Estimates, from a fitted model

Columns: ML-estimated linear thermal expansion coefficient [ppm/K]; ML-estimated volume per atom [Å^3]; ML-estimated modulus of rigidity [GPa]
Zn0.6Sn0.4Cr2O4 (space group Fd-3m) | 6.4 10.92 73
ZnLa2O4 | 11.7 15.03 55
CSeSCl2 | 30.2 24.1 5.6
Ge2S2O | 11.5 21.5 16.3
Cu2SiO4 | 9.2 10.56 54
YbBiTeO6 | 7.6 13.68 52
Co0.78Zn0.22O | 12.5 9.87 61
Ce2Te6Ni21 | 13.3 14.44 53